# Output of a DFT surrogate for materials that may not exist (not first-principles results)

At the ML-DFT (r2SCAN) level, La2Hf2Sc7TeSe12 (space group #143) shows an estimated band gap of 0.0 eV.